Estimates for ideal, clean interfaces

| crystal | functional | remark | work of separation [J/m²] |
|---|---|---|---|
| tetragonal GeO2 (110) deposited on rhombohedral BaTiF6 (11-20) | surrogate r2SCAN+rVV10 | - | 1 |
| cubic ScSb (100) deposited on tetragonal HgCdTe2 (001) [zincblende (100)] | surrogate r2SCAN+rVV10 | this method failed a lab check: work of separation | 0.4 |
| cubic InP (110) deposited on antifluorite K2Te (110) | surrogate r2SCAN+rVV10 | - | 0.57 |
| tetragonal Ta2Se (001) deposited on trirutile Bi2MgO6 (110) | surrogate r2SCAN+rVV10 | this method failed a lab check: work of separation | 1.65 |
| tetragonal CoPt (100) deposited on enargite-type Cu3PSe4 (010) | surrogate r2SCAN+rVV10 | this method failed a lab check: work of separation | 2.19 |
| cubic RbI (110) deposited on monoclinic As2Te3 (001) | surrogate r2SCAN+rVV10 | - | 0.24 |
| P63/mmc CuScO2(11-20) on R-3m SrCN2(01-12) | surrogate r2SCAN+rVV10 | - | 1.22 |
| tetragonal VNi3 (101) deposited on InSe (0001) [P-6m2] | surrogate r2SCAN+rVV10 | this method failed a lab check: work of separation | 1.78 |
| chalcopyrite MgGeP2 (001) deposited on monoclinic Li3TaO4 (001) | surrogate r2SCAN+rVV10 | - | 0.78 |
| monoclinic ScAl3N4 (010) [wurtzite (11-20)] deposited on α-CdP2 (100) | surrogate r2SCAN+rVV10 | - | 1.06 |
| tetragonal BiOF (001) deposited on tetragonal Si3Ge (110) [diamond structure (100)] | surrogate r2SCAN+rVV10 | - | 1 |
| AlB2-type ThNi2 (0001) deposited on cubic CoSi (111) | surrogate r2SCAN+rVV10 | - | 4.25 |
| hexagonal La (0001) deposited on bcc K (110) | surrogate r2SCAN+rVV10 | - | 0.62 |
| cubic BaF2 (110) deposited on tetragonal AgInSe2 (110) | surrogate r2SCAN+rVV10 | - | 0.59 |
| I4/mmm SnF4(001) on R-3m NaLuS2(10-14) | surrogate r2SCAN+rVV10 | - | 0.65 |
| orthorhombic V6Si5 (110) deposited on CsCl-type LiTl (111) | surrogate r2SCAN+rVV10 | - | 1.82 |
| P63mc ZnS(0001)A on I41/a BaWO4(001) | surrogate r2SCAN+rVV10 | - | 0.42 |
| 6H SiC (0001)B deposited on orthorhombic CaH2 (001) | surrogate r2SCAN+rVV10 | - | 1.99 |
| F-43m GaN(110) on P21/c LaTaO4(001) | surrogate r2SCAN+rVV10 | - | 1.28 |
| cubic YIr2 (110) deposited on rhombohedral BiAlO3 (11-20) | surrogate r2SCAN+rVV10 | this method failed a lab check: work of separation | 3.13 |
| hexagonal Zr (10-10) deposited on hexagonal Re (0001) | surrogate r2SCAN+rVV10 | - | 4.6 |
| orthorhombic NiGe (001) deposited on tetragonal Nb5Si3 (100) | surrogate r2SCAN+rVV10 | - | 4 |
| cubic BaF2 (111) deposited on monoclinic PbTi3O7 (001) | surrogate r2SCAN+rVV10 | - | 0.97 |
| Ti (0001) bonded to BeO (11−20) (wurtzite structure) | surrogate r2SCAN+rVV10 | this method failed a lab check: a work of adhesion's change between two substrates | 1.91 |